Surrogate-model predictions for known or invented materials (not simulated directly)

ML-r2SCAN run on Mn4ScC2 [Pnnm], neutral missing manganese atom (V_Mn), Mn-rich chemical potentials finished: unrelaxed defect formation energy = 1.9 eV